formula  symmetry  functional  conduction band spin-splitting energy [meV]
SnNiMgO4  Imma  ML-r2SCAN + SOC  0.0
SrSbO2Br  P21/m  ML-r2SCAN + SOC  0.0